A fitted model's guesses for possibly hypothetical materials (not first-principles results)

ML-r2SCAN+D3 gives non-crystalline Si10Sb11Te79 (remark: a learned potential made the glass) an energy of formation of 0.1 eV/atom.

ML-DFT (r2SCAN) predicts that La5AgAl4 [P4/mmm] has a G of 26 GPa.

ML-DFT (r2SCAN) gives Cu6Zn3Sb4S12 [R3] (temperature: 300) an isotopically pure average lattice thermal conductivity at 300 K (r2SCAN, BTE) of 3 W/(m·K).

ML-r2SCAN+rVV10 predicts that PdSb3 [R-3m, #166] has a G of 27 GPa.

ML-DFT (r2SCAN) predicts that P at infinite dilution in Ru (elemental ruthenium) [P6_3/mmc, #194] has a solution energy relative to the elemental solute of 0.1 eV.

ML-DFT (r2SCAN) gives Ni6Ru12Rh2Au [I4/mmm, #139] a plasma frequency of 4.3 eV.

ML-DFT (r2SCAN) predicts that Zr2AsTi [P63/mmc] has a plasma frequency of 2.8 eV.

ML-r2SCAN+rVV10 predicts that K4Na2TlCu3I12 [C2/c, #15] has a predicted band-gap energy of 0.8 eV.